Machine-learning estimates, not calculations

3C-SiC, complex of As replacing a C atom and a N atom at an interstitial site / surrogate HSE06 / stabilization energy of the pair in As_C(+1) + N_i(0) → As_C–N_i(+1): -0.43 eV